Estimated by a model fitted to DFT

Q: What does surrogate r²SCAN+rVV10 give for P-3m1 Pd3P2S8(0001) on a R-3m RbTmO2(0001) substrate?
A: The work of separation is 0.55 J/m².

Q: What does surrogate r²SCAN+rVV10 give for P-6m2 MoP(10-11) on a Pmmn Cu3Sn(021) substrate?
A: The work of separation is 2.85 J/m².

Q: What does surrogate r²SCAN+rVV10 give for Pbcn FeAl3Si2(001) on a Fd-3m LuRh2(100) substrate?
A: The work of separation is 4.64 J/m².

Q: What does surrogate r²SCAN+rVV10 give for Hf(0001) in contact with cubic perovskite-type KMgF3(110) (remark: this method failed a lab check: a work of adhesion's change between two substrates)?
A: The work of separation is 0.96 J/m².

Q: What does surrogate r²SCAN+rVV10 give for I41md NbAs(103) on Im-3m Nb(100)?
A: The work of separation is 3.55 J/m².

Q: What does surrogate r²SCAN+rVV10 give for Fm-3m BaSe(100) on a R-3m RbSmO2(10-14) substrate?
A: The work of separation is 0.42 J/m².

Q: What does surrogate r²SCAN+rVV10 give for F-43m SiC(111)A on a P-3m1 Nd2O3(0001) substrate?
A: The work of separation is 2.4 J/m².

Task: estimate the surrogate r²SCAN+rVV10 result for Im-3m W(100) on a Pbcn W2C(111) substrate.
Answer: work of separation 5.71 J/m²

Q: What does surrogate r²SCAN+rVV10 give for Fm-3m TbTe(100) on a Pnma PdSi(101) substrate?
A: The work of separation is 1.57 J/m².

Q: What does surrogate r²SCAN+rVV10 give for Pm-3m Ti3InN(110) on a R-3m PdCoO2(0001) substrate?
A: The work of separation is 5.64 J/m².

Task: estimate the surrogate r²SCAN+rVV10 result for Fm-3m Pd(100) on a Fm-3m NiSi2(111) substrate.
Answer: work of separation 4.13 J/m²

Task: estimate the surrogate r²SCAN+rVV10 result for Pm-3m TbZn(100) on a Pm-3m NdCd(111) substrate.
Answer: work of separation 2.51 J/m²

Q: What does surrogate r²SCAN+rVV10 give for I41/amd Sn(110) on a P63/mmc Ti2AlN(0001) substrate?
A: The work of separation is 3.18 J/m².

Q: What does surrogate r²SCAN+rVV10 give for I41md NbP(101) on a F-43m ScPdSb(110) substrate (remark: this method failed a lab check: work of separation)?
A: The work of separation is 2.09 J/m².

Task: estimate the surrogate r²SCAN+rVV10 result for Pm-3n Nb3Ge(100) on a Fd-3m LaNi2(100) substrate.
Answer: work of separation 3.87 J/m²

Task: estimate the surrogate r²SCAN+rVV10 result for Pnma CaH2(100) on a Fm-3m RbBr(100) substrate.
Answer: work of separation 0.27 J/m²